| Crystal | Space group | System | Method | IP [eV] |
|---|---|---|---|---|
| Zn2HgSe3 | Cc | (010) surface, from the bulk band edges | ML-r2SCAN+rVV10 | 5.75 |